Machine-learning estimates for possibly hypothetical materials:

1. single-layer PbI2 contacted by Ag (100): ML-r2SCAN+rVV10 with HSE06 band edges (remark: this method failed a lab check) electron barrier height -0.25 eV
2. single-layer WSe2 contacted by Pt (111): ML-r2SCAN+rVV10 with HSE06 band edges (remark: this method failed a lab check) electron barrier height 1.17 eV
3. single-layer TiS3 contacted by Al (100): ML-r2SCAN+rVV10 with HSE06 band edges (remark: this method failed a lab check) electron barrier height 0.10 eV
4. monolayer MoS2 on Ru(0001): ML-r2SCAN+rVV10 with HSE06 band edges (remark: this method failed a lab check) electron barrier height 0.74 eV
5. single-layer antimonene contacted by Pt (110): ML-r2SCAN+rVV10 with HSE06 band edges (remark: this method failed a lab check) electron barrier height 0.96 eV
6. single-layer HfS2 contacted by Mo (110): ML-r2SCAN+rVV10 with HSE06 band edges (remark: this method failed a lab check) electron barrier height 0.41 eV
7. single-layer SnS contacted by Cu3Au (111): ML-r2SCAN+rVV10 with HSE06 band edges (remark: this method failed a lab check) electron barrier height 1.00 eV
8. single-layer PdSe2 contacted by Pd (100): ML-r2SCAN+rVV10 with HSE06 band edges (remark: this method failed a lab check) electron barrier height 0.98 eV
9. single-layer MoS2 contacted by Tl (10-10): ML-r2SCAN+rVV10 with HSE06 band edges (remark: this method failed a lab check) electron barrier height 0.24 eV
10. single-layer MoS2 contacted by ZrSiTe: ML-r2SCAN+rVV10 with HSE06 band edges (remark: this method failed a lab check) electron barrier height 0.81 eV
11. single-layer HfSe2 contacted by Sn (101): ML-r2SCAN+rVV10 with HSE06 band edges (remark: this method failed a lab check) electron barrier height 0.23 eV
12. single-layer InSe contacted by IrO2 (110): ML-r2SCAN+rVV10 with HSE06 band edges (remark: this method failed a lab check) electron barrier height 0.96 eV
13. monolayer GaS on Mo(111): ML-r2SCAN+rVV10 with HSE06 band edges (remark: this method failed a lab check) electron barrier height 1.00 eV
14. single-layer WSe2 contacted by ZrSiTe: ML-r2SCAN+rVV10 with HSE06 band edges (remark: this method failed a lab check) electron barrier height 1.43 eV
15. single-layer MoSSe (Se side down) contacted by Tl (0001): ML-r2SCAN+rVV10 with HSE06 band edges (remark: this method failed a lab check) electron barrier height 0.45 eV
16. monolayer TiS3 on TaC(100): ML-r2SCAN+rVV10 with HSE06 band edges (remark: this method failed a lab check) electron barrier height 0.10 eV
17. single-layer WSSe (Se side down) contacted by Sb (0001): ML-r2SCAN+rVV10 with HSE06 band edges (remark: this method failed a lab check) electron barrier height 0.78 eV
18. single-layer PtSe2 contacted by Pt3Sn (111): ML-r2SCAN+rVV10 with HSE06 band edges (remark: this method failed a lab check) electron barrier height 0.95 eV
19. monolayer SnS on AuIn2(111): ML-r2SCAN+rVV10 with HSE06 band edges (remark: this method failed a lab check) electron barrier height 0.83 eV
20. single-layer arsenene contacted by W (110): ML-r2SCAN+rVV10 with HSE06 band edges (remark: this method failed a lab check) electron barrier height 0.88 eV
21. monolayer HfSe2 on TiN(100): ML-r2SCAN+rVV10 with HSE06 band edges (remark: this method failed a lab check) electron barrier height 0.14 eV
22. single-layer WSi2N4 contacted by NiTe2: ML-r2SCAN+rVV10 with HSE06 band edges (remark: this method failed a lab check) electron barrier height 1.59 eV
23. single-layer HfSe2 contacted by AuAl2 (111): ML-r2SCAN+rVV10 with HSE06 band edges (remark: this method failed a lab check) electron barrier height 0.21 eV
24. single-layer SnSe contacted by HfSiS: ML-r2SCAN+rVV10 with HSE06 band edges (remark: this method failed a lab check) electron barrier height 1.30 eV
25. monolayer h-BN on Pt(111): ML-r2SCAN+rVV10 with HSE06 band edges (remark: this method failed a lab check) electron barrier height 3.94 eV
26. single-layer MoSe2 contacted by CoSi2 (110): ML-r2SCAN+rVV10 with HSE06 band edges (remark: this method failed a lab check) electron barrier height 0.68 eV
27. single-layer PtTe2 contacted by Au (110): ML-r2SCAN+rVV10 with HSE06 band edges (remark: this method failed a lab check) electron barrier height 0.74 eV
28. single-layer ZrNCl contacted by TiN (100): ML-r2SCAN+rVV10 with HSE06 band edges (remark: this method failed a lab check) electron barrier height -0.04 eV
29. single-layer PtTe2 contacted by VS2: ML-r2SCAN+rVV10 with HSE06 band edges (remark: this method failed a lab check) electron barrier height 0.91 eV
30. monolayer SnSe2 on ZrSiTe: ML-r2SCAN+rVV10 with HSE06 band edges (remark: this method failed a lab check) electron barrier height 0.24 eV
31. single-layer PtTe2 contacted by NiSi2 (110): ML-r2SCAN+rVV10 with HSE06 band edges (remark: this method failed a lab check) electron barrier height 0.80 eV
32. single-layer WSi2N4 contacted by PdTe2: ML-r2SCAN+rVV10 with HSE06 band edges (remark: this method failed a lab check) electron barrier height 1.73 eV